Predictions of a model fitted to DFT for known or invented materials.

Ca3OS2 (P-3m1) by ML-r2SCAN+rVV10 (remark: without LO-TO splitting) => highest Γ-point phonon frequency 408 1/cm
Mg4Te3S (P3m1, No. 156) by ML-r2SCAN+rVV10 (remark: without LO-TO splitting) => highest Γ-point phonon frequency 343 1/cm
SrAu2SiSe3S (P1, No. 1) by ML-r2SCAN+rVV10 (remark: without LO-TO splitting) => highest Γ-point phonon frequency 469 1/cm
Pt5SiAs (P4/mmm, No. 123) by ML-r2SCAN (remark: without LO-TO splitting) => highest Γ-point phonon frequency 313 1/cm
BaV2CrBi2O12 (P-3, No. 147) by ML-r2SCAN+U (remark: without LO-TO splitting) => highest Γ-point phonon frequency 935 1/cm
Sr5SiSb2 (Pnma, No. 62) by ML-r2SCAN+rVV10 (remark: without LO-TO splitting) => highest Γ-point phonon frequency 221 1/cm
BaZr(PO4)2 (C2/m, No. 12) by ML-r2SCAN (remark: without LO-TO splitting) => highest Γ-point phonon frequency 1187 1/cm
BaCuScSeS2 (P3m1, No. 156) by ML-r2SCAN (remark: without LO-TO splitting) => highest Γ-point phonon frequency 314 1/cm
RbZnBAs2O8 (P-1, No. 2) by ML-r2SCAN (remark: without LO-TO splitting) => highest Γ-point phonon frequency 1103 1/cm
FeBi3F12 (P-3m1, No. 164) by ML-r2SCAN+U+rVV10 (remark: without LO-TO splitting) => highest Γ-point phonon frequency 549 1/cm
TlPdF6 (P-1, No. 2) by ML-r2SCAN (remark: without LO-TO splitting) => highest Γ-point phonon frequency 573 1/cm
SrSe (Fm-3m, No. 225) by ML-r2SCANh (remark: without LO-TO splitting) => highest Γ-point phonon frequency 139 1/cm
SrMgCrF7 (P2_1/c, No. 14) by ML-r2SCAN+U (remark: without LO-TO splitting) => highest Γ-point phonon frequency 635 1/cm
CdBeSe2 (Pmc2_1, No. 26) by ML-r2SCAN (remark: without LO-TO splitting) => highest Γ-point phonon frequency 508 1/cm
La3InCrS7 (P1) by ML-r2SCAN (remark: without LO-TO splitting) => highest Γ-point phonon frequency 360 1/cm
Sr2NbO3(AsO4) (Cm, No. 8) by ML-r2SCAN (remark: without LO-TO splitting) => highest Γ-point phonon frequency 914 1/cm
Ca2TaN3 (C2/c, No. 15) by ML-r2SCAN (remark: without LO-TO splitting) => highest Γ-point phonon frequency 884 1/cm
InSiTi3 (C2/m) by ML-r2SCAN+rVV10 (remark: without LO-TO splitting) => highest Γ-point phonon frequency 402 1/cm
Ag2CdGeS4 (Pc, No. 7) by ML-r2SCAN+rVV10 (remark: without LO-TO splitting) => highest Γ-point phonon frequency 386 1/cm
YMnAlO5 (Pbam, No. 55) by ML-r2SCAN+U (remark: without LO-TO splitting) => highest Γ-point phonon frequency 814 1/cm
Cs6TaVCd2Se10 (P-1, No. 2) by ML-r2SCAN (remark: without LO-TO splitting) => highest Γ-point phonon frequency 339 1/cm
Rb6RuRh4Pb2I24 (C2, No. 5) by ML-r2SCAN (remark: without LO-TO splitting) => highest Γ-point phonon frequency 208 1/cm
Mg4Ta6O19 (I23) by ML-r2SCAN+rVV10 (remark: without LO-TO splitting) => highest Γ-point phonon frequency 878 1/cm
CsRb2Br6 (I4/mmm) by ML-r2SCAN+rVV10 (remark: without LO-TO splitting) => highest Γ-point phonon frequency 191 1/cm
C21H30CuF6Sb (R3, No. 146) by ML-r2SCAN+rVV10 (remark: without LO-TO splitting) => highest Γ-point phonon frequency 3223 1/cm
LuCu3S3 (C2, No. 5) by ML-r2SCAN (remark: without LO-TO splitting) => highest Γ-point phonon frequency 347 1/cm
Ti4CoSb2 (I4/mcm, No. 140) by ML-r2SCAN (remark: without LO-TO splitting) => highest Γ-point phonon frequency 340 1/cm
BeGaAlTiO6 (Cm, No. 8) by ML-PBEsol (remark: without LO-TO splitting) => highest Γ-point phonon frequency 848 1/cm
Pu2Pa2Ge2Sb2Se15 (P1) by ML-r2SCAN+rVV10 (remark: without LO-TO splitting) => highest Γ-point phonon frequency 262 1/cm
Na2CoV2O7 (P-42_1m, No. 113) by ML-r2SCAN+U (remark: without LO-TO splitting) => highest Γ-point phonon frequency 959 1/cm
Pd3Bi4 (C2/m, No. 12) by ML-r2SCAN (remark: without LO-TO splitting) => highest Γ-point phonon frequency 159 1/cm
CaTi2O4 (Fd-3m) by ML-PBEsol+U (remark: without LO-TO splitting) => highest Γ-point phonon frequency 628 1/cm